Estimates, from a fitted model

Columns: ML-estimated band gap [electronvolts]; ML-estimated modulus of elasticity [gigapascals]; ML-estimated polycrystalline shear modulus [GPa]; ML-estimated atomic volume [Å³]; ML-estimated thermal conductivity [W/(m K)]
lutetium neodymium vanadium oxide Lu0.71Nd0.29VO4, 3.6 134 50 13.46 6.3
potassium gallium silver selenide K2Ga3AgSe6, 1.9 35.8 13.7 27.3 0.71
RbSnCl3 (rubidium trichlorostannate), 3.4 21.5 8.4 32.2 0.65
NaGa0.59Al0.41Te2, 1.6 28.7 11.4 29.0 0.8
cadmium mercury telluride Cd0.1Hg0.9Te, 0.15 37.5 14.3 33.5 0.9
TmOF, 7.1 191 74 12.67 5.4
potassium gallium telluride KGaTe2 (I-42d, No. 122), 1.7 28.2 11.2 32.7 1.4
MoNCl2.25F0.75, 2.3 16.8 6.6 22.4 1.4
thallium potassium palladium bromide Tl2.8K0.2PdBr5 (Pbca, No. 61), 1.6 17.4 6.6 32.0 0.42
copper molybdenum nitride CuMoN2 (R-3m, No. 166), 1.0 213 83 11.13 17
K3Cr0.08Nb1.92AsSe11, 1.4 26.3 10.3 27.8 0.76
AgEuSe2, 1.3 56 21.5 24.4 1.0
KPr2TlSe4, 1.9 53 20.9 30.5 1.1
Ce8Sb1.93Bi0.07S15, 1.9 76 29.8 24.7 0.9
indium gallium arsenide In0.1Ga0.9As, 1.3 104 43.2 23.1 12
Sc0.9Al0.1N, 1.5 375 156 11.09 9
ordered Cs0.5Rb0.5Cl (Fm-3m, No. 225), 8.1 19.7 7.6 37.4 1.1
Na2O1.99N0.01, 3.0 67 26.9 12.62 3.2
Pb0.4Ca0.27Mn0.03Sr0.3MoO4, 3.0 77 30.4 14.29 1.7
Eu2CN2Br2, 2.7 39.9 15.4 22.8 2.2
Ir2Se2O7, 2.6 112 44.2 12.55 6.7
Ag2Tb2Sb2Se9 (C2/m, No. 12), 1.0 48.7 18.9 25.2 0.63
BaHgSnSe4, 2.2 37.8 14.6 31.1 0.52
SiZn2B6O13, 7.0 241 93 8.74 5.8